Estimated by a model fitted to DFT

cubic Mo3Si (110)/cubic Nb3Al2C (110) junction
functional: estimated r2SCAN+rVV10
interface separation energy: 4.99 J/m²